Estimated by a model fitted to DFT

At the ML-estimated r2SCAN+rVV10 level, Ir₃Si(110) [I4/mcm]/BaCO₃(101) [Pnma] (remark: this method failed a lab check: work of separation) shows a work per unit area to separate the interface into two free surfaces of 1.3 J/m².
At the ML-estimated r2SCAN+rVV10 level, LaH₂(111) [Fm3̄m]/CsAgO(100) [I4/m] (remark: this method failed a lab check: work of separation) shows a work per unit area to separate the interface into two free surfaces of 0.7 J/m².